{"formula": "KRbGd2Ni2O6", "sg": "P4/nmm", "xc": "ML-hybrid DFT (HSE06)", "predicted band gap [eV]": 2.96}
{"formula": "MnAu4Zn3", "sg": "No. 139", "case": "(312) slab", "xc": "ML-DFT (r2SCAN)", "surface energy [J/m2]": 1.08}
{"formula": "BaCuTeRh", "sg": "No. 62", "xc": "ML-r2SCAN, quasi-harmonic to first order", "mean linear thermal expansion at 300 K by r2SCAN [10⁻⁶/K]": 16.8}
{"formula": "Rb2Au2SrBi2", "sg": "No. 166", "case": "(0001) slab", "xc": "ML-r2SCAN+rVV10", "ionization potential [eV]": 2.06}
{"formula": "rutile-type TiO2(101) with a Na(110) overlayer", "xc": "ML-r2SCAN+rVV10", "remark": "this method failed a lab check", "work of separation [J/m²]": 1.19}
{"formula": "B13C3N12", "sg": "No. 164", "xc": "ML-r2SCANh", "static dielectric constant": 6.28}
{"formula": "β-Ga1.5Al0.5O3/β-AlGa0.5In0.5O3 heterojunction grown on β-Ga2O3(010)", "xc": "an ML model of a dielectric-dependent hybrid + SOC", "remark": "this method failed a lab check", "electron barrier from the first layer into the second [eV]": -0.44}
{"formula": "Ta15P64S", "sg": "No. 5", "xc": "ML-hybrid DFT (HSE06)", "predicted band gap [eV]": 0.00}
{"formula": "ThFePt2", "sg": "P4/mmm", "case": "(103) surface", "xc": "ML-DFT (r2SCAN)", "work function [eV]": 3.60}
{"formula": "MnCu6Zn2", "sg": "No. 12", "case": "(31-1) slab", "xc": "ML-RPBE", "adsorption energy of H by RPBE [eV]": -0.18}
{"formula": "SiGe(110) contacted by CoSi", "xc": "ML-r2SCAN with HSE06 band edges", "remark": "this method failed a lab check", "electron barrier [eV]": 0.72}
{"formula": "PbO2 (lead(IV) oxide)", "sg": "No. 139", "case": "(001) slab", "xc": "ML-DFT (r2SCAN)", "ionization potential [eV]": 7.82}